Machine-learning estimates, not calculations

When F substituting for O paired with an extra, interstitial Cu atom in monoclinic HfO2 (space group P21/c) is calculated with surrogate HSE06, the complex binding energy, F_O(+1) + Cu_i(+2) → F_O–Cu_i(+3) is -0.42 eV. When one La atom in place of a host Si atom as a nearest neighbour of Hf on the Si sublattice in β-Si3N4 is calculated with surrogate HSE06, the binding energy of the pair in charge state +1 is 0.51 eV. We ran ML-HSE06 on a Cl interstitial beside Re in place of one La atom in hexagonal La2O3 (space group P-3m1) and found that its binding energy (attraction positive) for Re_La(+2) + Cl_i(-1) → Re_La–Cl_i(+1) is 1.21 eV. When one Be atom in place of a host Hf atom in the first coordination shell of Fe occupying one Zr site in Hf0.5Zr0.5O2 in hafnia's polar orthorhombic form, with Hf and Zr in alternate (001) planes is calculated with estimated HSE06, the reaction energy gain for Be_Hf(-2) + Fe_Zr(-1) → Be_Hf–Fe_Zr(-3) is -0.05 eV. We ran surrogate HSE06 on the Al_Ga substitutional defect with one C atom in an interstitial position as its nearest neighbour in β-Ga2O3 and found that its binding energy (positive if they attract) (Al_Ga(0) + C_i(0) → Al_Ga–C_i(0)) is 0.08 eV. When substitutional Y on the Al sublattice next to an O vacancy in rhombohedral LaAlO3 (space group R-3c) is calculated with estimated HSE06, the neutral-state association energy is 0.45 eV. We ran surrogate HSE06 on substitutional Ga on the In sublattice next to a Mn interstitial in bixbyite In2O3 and found that its binding energy (positive if they attract) (Ga_In(0) + Mn_i(+3) → Ga_In–Mn_i(+3)) is 0.61 eV. We ran ML-estimated HSE06 on P on Mo's site next to interstitial Cr in bulk 2H-MoS2 and found that its charge-conserving binding energy for P_Mo(-1) + Cr_i(+2) → P_Mo–Cr_i(+1) is 1.48 eV. We ran ML-estimated HSE06 on C on N's site next to Hf on Ga's site in wurtzite GaN and found that its binding energy for E_F pinned at mid-gap is 0.5 eV. We ran ML-predicted HSE06 on Au at a site normally held by C directly beside F at a site normally held by C in 4H-SiC and found that its fixed-charge binding energy for Au_C(-2) + F_C(0) → Au_C–F_C(-2) is 2.58 eV. We ran surrogate HSE06 on boron in place of one silicon atom paired with hafnium substituting for silicon in low quartz (SiO2) and found that its binding energy (positive if they attract) (B_Si(+1) + Hf_Si(0) → B_Si–Hf_Si(+1)) is 0.59 eV. We ran estimated HSE06 on the first-neighbour pair formed by a single Mg atom replacing Zn and a single Mn atom replacing Zn in wurtzite ZnO and found that its pair binding energy for a Fermi level at mid-gap is 0.02 eV.